Every entry in this file is a machine-learned estimate of what the listed functional would return, not a calculated or measured result. Some random noise has been added.

Q: What is the ML-r2SCAN meta-GGA work of adhesion (energy per area to part the interface into relaxed surfaces, leaving the impurity where the energy is lower) for Co-terminated CoSi(111) coated with Mo(110), with C at a dose of 7.0e14 cm^-2 at the boundary (remark: not checked against measurements)? A: 2.7 J/m².
Here the work of separation after relaxation for the Cr(110)/N-terminated tungsten carbide-structured TaN(0001) interface after the addition of an amount of N equivalent to 0.25 ML (remark: this method has passed no lab check, and failed one on pairs that react) is given by ML-r2SCAN+rVV10 as 3.5 J/m².
For the relaxed interfacial work of separation for Rh(111) deposited over C impurities at 2.4e14 cm⁻² on LiNbO3(11-20) (remark: not checked against measurements), the ML-r2SCAN meta-GGA value is 0.7 J/m².
Property: impurity-modified work of separation; system: the Au(111)-on-NbC(110) interface carrying 0.31 ML of N (remark: not checked against measurements); ML-r2SCAN meta-GGA value: 1.1 J/m².
Evaluating the relaxed separation work for the Zr(0001)/La2O3(0001) interface after the addition of 12.2 atoms/nm² of N (remark: not checked against measurements) with ML-r2SCAN meta-GGA gives 1.1 J/m².
The table lists the ML-r2SCAN meta-GGA interfacial work of separation for Fe(110) deposited over N impurities at 1.1e15 cm⁻² on MgSiN2(100) (remark: not checked against measurements) as 1.53 J/m².
The ML-r2SCAN meta-GGA result for the relaxed interfacial work of separation of a film of Pd(001) on W2C(111) with C at 5.1 atoms per nm² at the interface (remark: not checked against measurements) is 2.96 J/m².
With ML-r2SCAN meta-GGA, the interfacial work of separation (both surfaces relaxed, impurity retained by the one that binds it more strongly) for Pd(111) deposited over 13.8 atoms of O per square nanometre on ZnO(11-20) (remark: not checked against measurements) is 0.4 J/m².
The table lists the ML-r2SCAN+rVV10 interfacial work of separation (both surfaces relaxed, impurity retained by the one that binds it more strongly) for the Sn(100)/Li2O(111) stack with 3.4e14 atoms/cm² of B between the layers (remark: this method failed a lab check: a work of adhesion's change between two substrates) as 1.1 J/m².
Note on Co(0001) in contact with Sn-terminated SrSnO3(010) across an interface containing Mn at 2/3 monolayer coverage (remark: this method failed a lab check: a work of adhesion's change between two substrates): relaxed adhesion energy (work per area to split the interface, minimized over which surface keeps the impurity) with ML-r2SCAN+rVV10 is 2.7 J/m².
Here the relaxed interfacial work of separation for an overlayer of Ag(001) on Si-terminated V3Si(111) with O impurities at 1.1e15 cm⁻² at the buried interface (remark: not checked against measurements) is given by ML-r2SCAN meta-GGA as 0.52 J/m².
According to ML-r2SCAN meta-GGA, the impurity-modified work of separation for an overlayer of Cu(111) on WO3(010) with F at a dose of 9.0e14 cm^-2 at the buried interface (remark: not checked against measurements) equals about 0.4 J/m².
At the ML-r2SCAN+rVV10 level, the work of adhesion (energy per area to part the interface into relaxed surfaces, leaving the impurity where the energy is lower) for a layer of Na(110) on a substrate of baddeleyite-structured ZrO2(111) with 1.3e15 Mg atoms per square centimetre sandwiched between them (remark: this method failed a lab check: a work of adhesion's change between two substrates) is 0.77 J/m².
Modelling an interface holding 3.8e14 atoms/cm² of C between Nb(110) and HfSi(210) (remark: this method has passed no lab check, and failed one on pairs that react) with ML-r2SCAN+rVV10, one finds that the relaxed separation work (lower of the values for leaving the impurity on the film or on the substrate) is about 3.8 J/m².
The ML-r2SCAN+rVV10 result for the work of separation after relaxation of the In(101)/BaF2(111) interface with H impurities at 6.1e14 cm⁻² (remark: this method failed a lab check: a work of adhesion's change between two substrates) is about 0.4 J/m².
For the interfacial work of separation (both surfaces relaxed, impurity retained by the one that binds it more strongly) of CuAu(101) on TaB(111) with 12.9 F atoms per square nanometre between them (remark: not checked against measurements), ML-r2SCAN meta-GGA yields 0.3 J/m².
